formula  symmetry  system  method  remark  result
Al<sub>x</sub>Ga<sub>1−x</sub>As (x = 0.125)/Al<sub>0.75</sub>Ga<sub>0.25</sub>As<sub>0.625</sub>Sb<sub>0.375</sub> interface, strained to InP (001)  -  -  ML-HSE06 with spin–orbit coupling  this method failed a lab check  conduction band lineup (Al<sub>0.75</sub>Ga<sub>0.25</sub>As<sub>0.625</sub>Sb<sub>0.375</sub> measured from Al<sub>0.125</sub>Ga<sub>0.875</sub>As) 0.60 eV
Si<sub>1−x</sub>Ge<sub>x</sub> (x = 0.71875)/Zn<sub>0.5625</sub>Cd<sub>0.4375</sub>S<sub>0.6875</sub>Se<sub>0.3125</sub> interface, strained to Si (110)  -  -  ML-HSE06 with spin–orbit coupling  this method failed a lab check  valence band lineup (Si<sub>0.28125</sub>Ge<sub>0.71875</sub> measured from Zn<sub>0.5625</sub>Cd<sub>0.4375</sub>S<sub>0.6875</sub>Se<sub>0.3125</sub>) 1.62 eV
Ca0.5Pb0.5HfO3/SrZr0.75Hf0.25O3 on Y0.5Bi0.5Sc0.75Lu0.25O3(001)  -  -  an ML model of a dielectric-dependent hybrid with spin–orbit coupling  this method failed a lab check  conduction band lineup (SrZr<sub>0.75</sub>Hf<sub>0.25</sub>O<sub>3</sub> measured from Ca<sub>0.5</sub>Pb<sub>0.5</sub>HfO<sub>3</sub>) 0.11 eV
Ag<sub>2</sub>Al<sub>2</sub>Se<sub>3</sub>S  No. 5  N<sub>Se</sub> defect  ML-r²SCAN with HSE06 band edges  further charges may be stable  transition level ε(0/−) measured from the VBM 0.44 eV
CO<sub>2</sub>(110) surface  No. 136  from the bulk band edges  ML-r²SCAN+rVV10  -  ionization energy 9.32 eV
bismuth cadmium molybdenum oxide BiCd<sub>2</sub>MoO<sub>6</sub>  No. 6  -  ML-DFT-r2SCAN  -  formation energy per atom -1.56 eV/atom
film of cubic PdCu<sub>3</sub>(100) on chalcopyrite AgGaTe<sub>2</sub>(101)  -  -  ML-r²SCAN+rVV10 with HSE06 band edges  this method failed a lab check  n-type SBH 0.55 eV
amorphous SiO<sub>2</sub>–TiO<sub>2</sub>–Nb<sub>2</sub>O<sub>5</sub> (67.4 mol% SiO<sub>2</sub>, 27.4 mol% TiO<sub>2</sub>, 5.3 mol% Nb<sub>2</sub>O<sub>5</sub>)  -  -  ML-r²SCAN with HSE06's shift  a learned potential made the glass; this method failed a lab check  estimated Tauc bandgap E<sub>g</sub> 4.73 eV